{"compound": "Cu3Au(111) on ZrC(001)", "method": "ML-r2SCAN+rVV10", "remark": "this method failed a lab check", "work of separation W_sep [J/m2]": 2.30}
{"compound": "Pb(111) on Sr-terminated SrMoO3(001)", "method": "ML-r2SCAN+rVV10", "remark": "this method failed a lab check", "work of separation W_sep [J/m2]": 0.77}
{"compound": "Os(0001) on Hf-terminated HfB2(0001)", "method": "ML-r2SCAN+rVV10", "remark": "this method failed a lab check", "work of separation W_sep [J/m2]": 5.93}
{"compound": "Sr(001) on ScPO4(100)", "method": "ML-r2SCAN+rVV10", "remark": "this method failed a lab check", "work of separation W_sep [J/m2]": 0.85}
{"compound": "W(110) on Al2SiO5(101)", "method": "ML-r2SCAN+rVV10", "remark": "this method failed a lab check", "work of separation W_sep [J/m2]": 1.24}
{"compound": "Tl(0001) on rutile-structured GeO2(110)", "method": "ML-r2SCAN+rVV10", "remark": "this method failed a lab check", "work of separation W_sep [J/m2]": 0.93}
{"compound": "Ir(001) on BeAl2O4(101) (olivine structure)", "method": "ML-r2SCAN+rVV10", "remark": "this method failed a lab check", "work of separation W_sep [J/m2]": 1.75}
{"compound": "Pb(001) on β-silicon nitride-structured Si3N4(10−10)", "method": "ML-r2SCAN+rVV10", "remark": "this method failed a lab check", "work of separation W_sep [J/m2]": 1.08}
{"compound": "Pt(001) on VC(001)", "method": "ML-r2SCAN+rVV10", "remark": "this method failed a lab check", "work of separation W_sep [J/m2]": 3.25}
{"compound": "Fe(110) on VSi-ended V3Si(001) (A15 structure)", "method": "ML-r2SCAN+rVV10", "remark": "this method failed a lab check", "work of separation W_sep [J/m2]": 4.51}
{"compound": "Al(111) on MgWO4(−111)", "method": "ML-r2SCAN+rVV10", "remark": "this method failed a lab check", "work of separation W_sep [J/m2]": 0.87}
{"compound": "TiAl(101) on NbN(110)", "method": "ML-r2SCAN+rVV10", "remark": "this method failed a lab check", "work of separation W_sep [J/m2]": 3.72}
{"compound": "In(101) on KCl(110)", "method": "ML-r2SCAN+rVV10", "remark": "this method failed a lab check", "work of separation W_sep [J/m2]": 0.28}
{"compound": "Ni(001) on LaInO3(100)", "method": "ML-r2SCAN+rVV10", "remark": "this method failed a lab check", "work of separation W_sep [J/m2]": 2.08}
{"compound": "CuAu(101) on PbWO4(001)", "method": "ML-r2SCAN+rVV10", "remark": "this method failed a lab check", "work of separation W_sep [J/m2]": 0.59}
{"compound": "Ir(001) on Ta3N5(110) (pseudobrookite structure)", "method": "ML-r2SCAN+rVV10", "remark": "this method failed a lab check", "work of separation W_sep [J/m2]": 2.51}
{"compound": "CuPd(110) on ZrO2-terminated BaZrO3(001)", "method": "ML-r2SCAN+rVV10", "remark": "this method failed a lab check", "work of separation W_sep [J/m2]": 1.33}
{"compound": "Pb(001) on KBr(110) (rock salt structure)", "method": "ML-r2SCAN+rVV10", "remark": "this method failed a lab check", "work of separation W_sep [J/m2]": 0.23}
{"compound": "Ni(001) on TiB(210)", "method": "ML-r2SCAN+rVV10", "remark": "this method failed a lab check", "work of separation W_sep [J/m2]": 4.81}
{"compound": "Ag(111) on SrMoO3(110) (cubic perovskite structure)", "method": "ML-r2SCAN+rVV10", "remark": "this method failed a lab check", "work of separation W_sep [J/m2]": 1.06}
{"compound": "AgMg(110) on InTaO4(−111)", "method": "ML-r2SCAN+rVV10", "remark": "this method failed a lab check", "work of separation W_sep [J/m2]": 1.52}
{"compound": "CuZn(110) on Mo2C(101)", "method": "ML-r2SCAN+rVV10", "remark": "this method failed a lab check", "work of separation W_sep [J/m2]": 3.09}
{"compound": "TiN(001) on WO2(100) (tugarinovite structure)", "method": "ML-r2SCAN+rVV10", "remark": "this method failed a lab check", "work of separation W_sep [J/m2]": 1.64}
{"compound": "Ag(111) on AlN(11−20)", "method": "ML-r2SCAN+rVV10", "remark": "this method failed a lab check", "work of separation W_sep [J/m2]": 1.19}
{"compound": "Ru(0001) on TaSi2(11−21)", "method": "ML-r2SCAN+rVV10", "remark": "this method failed a lab check", "work of separation W_sep [J/m2]": 4.90}
{"compound": "Al(111) on CeO2(111)", "method": "ML-r2SCAN+rVV10", "remark": "this method failed a lab check", "work of separation W_sep [J/m2]": 1.73}
{"compound": "Ir(111) on MoB(112)", "method": "ML-r2SCAN+rVV10", "remark": "this method failed a lab check", "work of separation W_sep [J/m2]": 4.84}
{"compound": "Cu3Au(111) on corundum-structured Ga2O3(0001)", "method": "ML-r2SCAN+rVV10", "remark": "this method failed a lab check", "work of separation W_sep [J/m2]": 1.24}
{"compound": "Na(110) on NiSi(210)", "method": "ML-r2SCAN+rVV10", "remark": "this method failed a lab check", "work of separation W_sep [J/m2]": 1.57}
{"compound": "CoAl(110) on LaScO3(010)", "method": "ML-r2SCAN+rVV10", "remark": "this method failed a lab check", "work of separation W_sep [J/m2]": 1.44}
{"compound": "CuPd(110) on TiAl-terminated Ti3AlC(001)", "method": "ML-r2SCAN+rVV10", "remark": "this method failed a lab check", "work of separation W_sep [J/m2]": 3.77}
{"compound": "TiN(001) on V-ended VB2(0001) (aluminium diboride structure)", "method": "ML-r2SCAN+rVV10", "remark": "this method failed a lab check", "work of separation W_sep [J/m2]": 3.24}